Machine-learning estimates, not calculations

## diamond cubic Si [Fd-3m], first-neighbour pair formed by one Te atom in place of a host Si atom and one Fe atom in an interstitial position
ML-predicted HSE06 results
remark: shallow levels aren't counted
transition level above valence band (+1/0): 0.89 eV

## wurtzite AlN [P63mc], one Ag atom in place of a host Al atom next to the Ag-on-Al substitution
estimated HSE06 results
remark: shallow levels aren't counted
location of ε(-1/-2) above the valence band edge: 1.7 eV

## monoclinic ZrO2, C-on-O substitution in the first coordination shell of substitutional S on the O site
ML-HSE06 results
remark: shallow levels aren't counted
0/-2 level, VBM-referenced: 3.6 eV

## 4H-SiC [P63mc], C_i defect next to Ge on the C sublattice
ML-estimated HSE06 results
remark: shallow levels aren't counted
transition level above valence band (-1/-2): 2.96 eV

## monoclinic HfO2, Fe_i defect with C occupying one O site as its nearest neighbour
ML-predicted HSE06 results
remark: shallow levels aren't counted
+1/0 thermodynamic level (from VBM): 2.73 eV

## zinc-blende SiGe [F-43m], 1NN complex of a single Mg atom replacing Ge with the P_Ge substitutional defect, an ordered alloy
ML-predicted HSE06 results
remark: shallow levels aren't counted
+1/-1 ionization level above the VBM: 0.03 eV

## Hf0.5Zr0.5O2 in hafnia's polar orthorhombic form, with Hf and Zr in alternate (001) planes, La on Zr's site next to a vacancy of Zr
ML-predicted HSE06 results
remark: shallow levels aren't counted
position of the -2/-3 level above the VBM: 1.88 eV

## alpha-Al2O3 [R-3c], Cl on O's site next to interstitial F
surrogate HSE06 results
remark: shallow levels aren't counted
transition level above valence band (+1/0): 1.4 eV

## monoclinic Ga2O3, Mo_Ga-Sn_Ga complex
surrogate HSE06 results
remark: shallow levels aren't counted
transition level above valence band (+3/+2): 1.71 eV

## MgO [Fm-3m], 1NN complex of the Re_Mg substitutional defect with Ti occupying one Mg site
ML-predicted HSE06 results
remark: shallow levels aren't counted
transition level above valence band (+3/+2): 3.05 eV

## germanium, Cu on Ge's site next to interstitial Co
surrogate HSE06 results
remark: shallow levels aren't counted
(0/-2) level measured from the valence band maximum: 0.42 eV

## α-quartz SiO2, Zn atom occupying a Si site beside substitutional Te on the O sublattice
ML-estimated HSE06 results
remark: shallow levels aren't counted
+3/+2 level, VBM-referenced: 0.56 eV